Properties predicted by machine learning for known or invented materials

Within ML-r2SCAN, Y2ReO5 (I4/m, tetragonal) is found to have an effective mass of holes of 2.85 m_e. Hf3Ta on amorphous Al2O3 was studied in ML-r2SCAN (remark: a learned potential made the glass; this method failed a lab check), where its effective work function equals 3.66 eV. Within ML-r2SCAN+rVV10, dilute-limit Si incorporation in carbon (C2/m, monoclinic) is found to have an enthalpy of solution from the pure element of 4.57 eV. Within ML-r2SCAN with HSE06 band edges, a carbon substitutional on phosphorus in ArSi4P4Os (P1, triclinic) (remark: further charges may be stable) is found to have an E(0/−1) - E_VBM of 0.31 eV. Ta6W5Ru (Immm, orthorhombic) was studied in ML-r2SCAN, where its ΔH_f equals -0.20 eV atom⁻¹. LaGaSi2Bi2O10 (P21/c, monoclinic) was studied in ML-HSE06, where its ΔH_f equals -2.37 eV atom⁻¹. Within ML-r2SCAN, the (10-14) facet of In4B (R-3, rhombohedral) is found to have an E_ad of F using r²SCAN of -1.05 eV. Y2CuSbAu2 (P3m1, trigonal) was studied in ML-r2SCAN (remark: without LO-TO splitting), where its highest-frequency Γ mode without LO–TO splitting equals 178 cm-1. Within ML-r2SCAN, MgSb/a-Al2O3 (remark: a learned potential made the glass; this method failed a lab check) is found to have an effective work function of 3.61 eV. NaGaAl2As2S2 (P-4m2, tetragonal) was studied in ML-HSE06, where its predicted bandgap energy equals 2.24 eV. a film of Cu(001) on β-YF3-structured YF3(111) was studied in ML-r2SCAN+rVV10 with HSE06 band edges, where its n-SBH equals 4.02 eV. TlSn2Br5 (P21/c, monoclinic) was studied in ML-r2SCAN, where its high-frequency dielectric constant ε_∞ (r2SCAN) equals 5.42. Within ML-r2SCAN+rVV10, Na2PuCl6 (P63mc, hexagonal) is found to have an average electron effective mass of 22.1 m_e. Within ML-r2SCAN with HSE06 band edges, an YGa2/AlGaSb2(001) Schottky junction (remark: this method failed a lab check) is found to have an n-SBH of 0.33 eV. The (100) facet of rhodium diarsenide (P21/c, monoclinic) (from the bulk band edges) was studied in ML-HSE06, where its valence band maximum below the vacuum level equals 5.29 eV. a film of Tl(0001) on rock salt-structured MgO(001) was studied in ML-r2SCAN+rVV10 with HSE06 band edges, where its n-SBH equals 3.42 eV.